{"formula": "amorphous Ge24Ga27Te35Se14", "xc": "an ML model of a learned potential", "mass density (ρ) [g/cc]": 5.02}
{"formula": "Li6PuAm2O12", "sg": "Pnma, orthorhombic", "xc": "ML-HSE06 hybrid DFT", "predicted VBM–CBM gap [eV]": 2.14}
{"formula": "CoFe7O12", "sg": "R-3, rhombohedral", "case": "Fe–Co antisite pair, charge: 0", "xc": "ML-r2SCAN meta-GGA", "energy cost of swapping two nearby atoms [eV]": 0.49}
{"formula": "AgGaSeS", "sg": "I2_12_12_1, orthorhombic", "xc": "ML-r2SCAN+rVV10", "me* [m_0]": 0.154}
{"formula": "Ge(SeO3)2", "sg": "Pa-3, cubic", "case": "As-on-O substitution (As(O))", "xc": "ML-r2SCAN with HSE06 band edges", "remark": "further charges may be stable", "(0/-1) defect level above the top of the valence band [eV]": 3.57}
{"formula": "CuAmO2", "sg": "R-3m", "xc": "ML-r2SCAN+U", "bulk modulus B0 [GPa]": 111}
{"formula": "crystalline NbZr electrode on amorphous Al2O3", "xc": "ML-r2SCAN meta-GGA", "remark": "a learned potential made the glass; this method failed a lab check", "effective work function of the metal on the dielectric [eV]": 3.70}
{"formula": "Na2CdSiSe3S", "sg": "Cm, monoclinic", "case": "Se-site vacancy (V(Se))", "xc": "ML-HSE06 hybrid DFT", "remark": "further charges may be stable", "(0/-1) defect level above the top of the valence band [eV]": 2.64}